Machine-learning estimates, not calculations

{"formula": "α-quartz SiO2", "case": "extra, interstitial C atom next to a K atom at an interstitial site", "xc": "ML-predicted HSE06", "E_B (neutral) [eV]": 3.98}
{"formula": "zinc-blende GaAs", "case": "extra Li atom between lattice sites and the Zr-on-Ga substitution on neighbouring sites", "xc": "ML-predicted HSE06", "binding energy of the neutral pair [eV]": 0.01}
{"formula": "c-Si", "case": "Sc_Si-Cu_i pair", "xc": "ML-predicted HSE06", "charge-conserving binding energy for Sc_Si(0) + Cu_i(+1) → Sc_Si–Cu_i(+1) [eV]": 0.65}
{"formula": "orthorhombic Si2N2O", "case": "Ta on Si's site next to Zr on Si's site", "xc": "ML-estimated HSE06", "remark": "shallow levels aren't counted", "transition level above valence band (-1/-2) [eV]": 6.12}
{"formula": "rutile SnO2", "sg": "P42/mnm", "case": "B_Sn-F_O complex", "xc": "ML-HSE06", "remark": "shallow levels aren't counted", "transition level below conduction band (+1/0) [eV]": 2.3}
{"formula": "germanium", "case": "C-on-Ge substitution as a nearest neighbour of substitutional Na on the Ge site", "xc": "estimated HSE06", "complex binding energy, C_Ge(0) + Na_Ge(-1) → C_Ge–Na_Ge(-1) [eV]": 1.08}
{"formula": "4H-SiC", "case": "F at a C site beside B at a C site", "xc": "ML-predicted HSE06", "complex binding energy for total charge 0 [eV]": 1}
{"formula": "zinc-blende ZnSe", "sg": "F-43m", "case": "Be on Zn's site next to F on Se's site", "xc": "ML-predicted HSE06", "pair binding energy (Be_Zn(0) + F_Se(+1) → Be_Zn–F_Se(+1)) [eV]": 0.2}
{"formula": "GaN", "case": "mobile interstitial Ti with charge 0, wurtzite", "xc": "ML-predicted r2SCAN", "energy barrier for diffusion (excluding formation) [eV]": 1.96}
{"formula": "beta-Ga2O3", "case": "interstitial Be atom and the Nb_Ga substitutional defect side by side", "xc": "ML-predicted HSE06", "remark": "shallow levels aren't counted", "thermodynamic +3/+2 level above the valence band [eV]": 2.69}
{"formula": "zinc-blende BAs", "case": "B on As's site next to Zr on B's site", "xc": "estimated HSE06", "fixed-charge binding energy (q = -1) [eV]": 1.8}
{"formula": "baddeleyite-type HfO2", "case": "first-neighbour pair formed by one Si atom in place of a host Hf atom and Li at an interstitial site", "xc": "ML-estimated HSE06", "binding energy of the +1 complex [eV]": 0.9}